## TiO2-Al2O3 glass (molar ratio 87:13)
ML-r2SCAN+rVV10 results
remark: a learned potential made the glass
energy of formation ΔEf: -3.28 eV atom⁻¹

## Ge73Sb27 glass
ML-r2SCAN+rVV10 results
remark: a learned potential made the glass
energy of formation ΔEf: 0.19 eV atom⁻¹

## C74B26 glass (2.083 g/cc)
ML-r2SCAN+rVV10 results
remark: a learned potential made the glass
energy of formation ΔEf: 0.49 eV atom⁻¹

## Hf0.85Lu0.09Si0.06O0.96N0.67 glass
ML-r2SCAN+rVV10 results
remark: a learned potential made the glass
energy of formation ΔEf: -2.84 eV atom⁻¹

## Te47As24Ga15Sb14 glass
ML-r2SCAN+rVV10 results
remark: a learned potential made the glass
energy of formation ΔEf: -0.07 eV atom⁻¹

## amorphous Ti35Si13Te52
ML-r2SCAN+rVV10 results
remark: a learned potential made the glass
energy of formation ΔEf: -0.39 eV atom⁻¹

## Si0.68Al0.32O0.94N0.6 glass
ML-r2SCAN+rVV10 results
remark: a learned potential made the glass
energy of formation ΔEf: -2.21 eV atom⁻¹

## Si0.74B0.2Ca0.06O0.45N0.92 glass
ML-r2SCAN+rVV10 results
remark: a learned potential made the glass
energy of formation ΔEf: -1.60 eV atom⁻¹

## Al2O3–B2O3–SiO2 glass (57.3 mol% Al2O3, 36.9 mol% B2O3, 5.8 mol% SiO2)
ML-r2SCAN+rVV10 results
remark: a learned potential made the glass
energy of formation ΔEf: -2.93 eV atom⁻¹

## ZrO2–Lu2O3–GeO2 glass (52.1 mol% ZrO2, 21.2 mol% Lu2O3, 26.7 mol% GeO2)
ML-r2SCAN+rVV10 results
remark: a learned potential made the glass
energy of formation ΔEf: -3.27 eV atom⁻¹

## amorphous Si67Zr33 oxide
ML-r2SCAN+rVV10 results
remark: a learned potential made the glass
energy of formation ΔEf: -3.16 eV atom⁻¹

## Hf0.68Y0.32O1.41N0.29 glass
ML-r2SCAN+rVV10 results
remark: a learned potential made the glass
energy of formation ΔEf: -3.42 eV atom⁻¹

## La2O3-Al2O3 glass (molar ratio 88:12)
ML-r2SCAN+rVV10 results
remark: a learned potential made the glass
energy of formation ΔEf: -3.63 eV atom⁻¹

## Te41Ge32Cu27 glass
ML-r2SCAN+rVV10 results
remark: a learned potential made the glass
energy of formation ΔEf: 0.05 eV atom⁻¹

## W65Ni18Al17 glass
ML-r²SCAN results
remark: a learned potential made the glass
energy of formation ΔEf: 0.21 eV atom⁻¹

## Ge66Te18Se16 glass
ML-r2SCAN+rVV10 results
remark: a learned potential made the glass
energy of formation ΔEf: 0.07 eV atom⁻¹

## Ta2O5-Sc2O3 glass (molar ratio 82:18)
ML-r2SCAN+rVV10 results
remark: a learned potential made the glass
energy of formation ΔEf: -3.15 eV atom⁻¹

## Al2O3–La2O3–ZrO2–Sc2O3 glass (36.7 mol% Al2O3, 24.2 mol% La2O3, 33.3 mol% ZrO2, 5.8 mol% Sc2O3)
ML-r2SCAN+rVV10 results
remark: a learned potential made the glass
energy of formation ΔEf: -3.54 eV atom⁻¹

## Bi2O3-SiO2 glass (molar ratio 65.3:34.7)
ML-r2SCAN+rVV10 results
remark: a learned potential made the glass
energy of formation ΔEf: -1.73 eV atom⁻¹

## HfO2-BaO glass (molar ratio 86:14)
ML-r2SCAN+rVV10 results
remark: a learned potential made the glass
energy of formation ΔEf: -3.70 eV atom⁻¹

## Fe53Si19P18Pb10 glass
ML-r²SCAN results
remark: a learned potential made the glass
energy of formation ΔEf: -0.02 eV atom⁻¹

## SiO2–Nb2O5–Ta2O5 glass (85.1 mol% SiO2, 8 mol% Nb2O5, 6.9 mol% Ta2O5)
ML-r2SCAN+rVV10 results
remark: a learned potential made the glass
energy of formation ΔEf: -2.95 eV atom⁻¹

## P53Si38O9 glass (2.287 g/cc)
ML-r2SCAN+rVV10 results
remark: a learned potential made the glass
energy of formation ΔEf: -0.25 eV atom⁻¹

## Si0.76Nb0.24O0.3N1.21 glass
ML-r2SCAN+rVV10 results
remark: a learned potential made the glass
energy of formation ΔEf: -1.42 eV atom⁻¹